A fitted model's guesses for materials that may not exist (not simulated directly)

[ML-r2SCAN+rVV10] amorphous Si88Ta12 oxynitride with 71% N (remark: a learned potential made the glass): volumetric mass density = 3.8 g/cm³
[ML-r2SCAN+rVV10] amorphous Na0.73Ga0.27O0.77 (remark: a learned potential made the glass): volumetric mass density = 3.5 g/cm³
[ML-r2SCAN+rVV10] amorphous B0.53In0.47Ox (remark: a learned potential made the glass): volumetric mass density = 4.8 g/cm³
[ML-r2SCAN+rVV10] amorphous titanium niobium oxynitride (Ti0.58Nb0.42O1.296N0.61) (remark: a learned potential made the glass): volumetric mass density = 4.6 g/cm³
[ML-r2SCAN+rVV10] amorphous silicon boron aluminum oxynitride (Si0.8B0.11Al0.09O0.872N0.685) (remark: a learned potential made the glass): volumetric mass density = 2.6 g/cm³
[ML-r2SCAN+rVV10] amorphous In24Ge25Te51 (remark: a learned potential made the glass): volumetric mass density = 5.7 g/cm³
[ML-r2SCAN+rVV10] amorphous aluminum zirconium hafnium oxynitride (Al0.55Zr0.27Hf0.18O1.089N0.424) (remark: a learned potential made the glass): volumetric mass density = 5.3 g/cm³
[ML-r2SCAN+rVV10] amorphous N56Hf29Si15 oxide (remark: a learned potential made the glass): volumetric mass density = 4.8 g/cm³
[ML-r2SCAN+rVV10] amorphous Ge34Sb33Se33 (remark: a learned potential made the glass): volumetric mass density = 5.3 g/cm³
[ML-r2SCAN+rVV10] amorphous Se0.5Te0.36K0.14 (remark: a learned potential made the glass): volumetric mass density = 4.9 g/cm³
[ML-r2SCAN+rVV10] amorphous silicon boron titanium oxynitride (Si0.72B0.16Ti0.12O0.591N0.886) (remark: a learned potential made the glass): volumetric mass density = 2.8 g/cm³
[ML-r2SCAN+rVV10] amorphous Ti0.47Zr0.38Hf0.15Ox (remark: a learned potential made the glass): volumetric mass density = 5.5 g/cm³
[ML-r2SCAN+rVV10] amorphous Zr0.46Bi0.39Nb0.15O1.88 (remark: a learned potential made the glass): volumetric mass density = 6.6 g/cm³
[ML-r2SCAN+rVV10] amorphous Al0.47Hf0.34La0.19O1.67 (remark: a learned potential made the glass): volumetric mass density = 6.2 g/cm³
[ML-r2SCAN+rVV10] amorphous Si0.39Sn0.38Zn0.23O1.77 (remark: a learned potential made the glass): volumetric mass density = 4.6 g/cm³
[ML-r2SCAN+rVV10] amorphous Sb0.61Se0.26In0.13 (remark: a learned potential made the glass): volumetric mass density = 6.0 g/cm³